# A fitted model's guesses for possibly hypothetical materials (not calculations)

[ML-r2SCAN with HSE06 band edges] tetragonal YCuOSe (space group P4/nmm, no. 129), Y_Cu (remark: further charges may be stable): acceptor ionization energy (0/-) = 2.05 eV
[ML-r²SCAN] cubic Mn₂Al₄Ni₃₄Mo₃Ir (space group Pm3̄m, no. 221): G-modulus = 104 GPa